{"compound": "orthorhombic MnZnGeSbAu", "space_group": "No. 59", "method": "ML-DFT-r2SCAN", "stiffness coefficient c12 [GPa]": 53}